hexagonal TiB$_2$ (0001) on top of ε-ZnO$_2$H$_2$ (001) was studied in ML-r2SCAN+rVV10 with HSE06 band edges (remark: this method failed a lab check), where its n-type SBH equals 0.82 eV.
Within ML-r2SCAN with HSE06 band edges, an aluminum-on-silicon substitution in SrZn$_2$Si$_2$O$_7$ (#63) (remark: further charges may be stable) is found to have a transition level ε(0/-) measured from the VBM of 1.65 eV.
the amorphous ZrO$_2$–CaCo interface, interfacial oxygen 2 nm⁻² was studied in ML-r²SCAN (remark: a learned potential made the glass; this method failed a lab check), where its metal gate effective work function equals 3.51 eV.
Within ML-r2SCAN with HSE06's shift, TiO$_2$–ZnO glass (97 mol% TiO$_2$, 3 mol% ZnO) (remark: a learned potential made the glass; this method failed a lab check) is found to have a predicted E$_g$ (Tauc) of 3.99 eV.
A dilute Pt dopant in Cu was studied in ML-r²SCAN, where its E$_{sol}$ relative to the pure solute element equals -0.59 eV.
The (112) surface of YOsSi3 (I4mm) was studied in ML-GGA-PBEsol, where its surface energy γ equals 1.65 J m⁻².
the Si$_{1-x}$Ge$_x$ (x = 0.90625)/Zn$_{0.25}$Cd$_{0.1875}$Mg$_{0.5625}$S heterojunction grown on GaAs(001) was studied in ML-HSE06 with spin–orbit coupling (remark: this method failed a lab check), where its band offset VBM(Si$_{0.09375}$Ge$_{0.90625}$) − VBM(Zn$_{0.25}$Cd$_{0.1875}$Mg$_{0.5625}$S) equals 2.44 eV.
Pa$_2$HfO$_7$ (#166) was studied in ML-r²SCAN, where its ΔH$_f$ equals -3.82 eV/atom.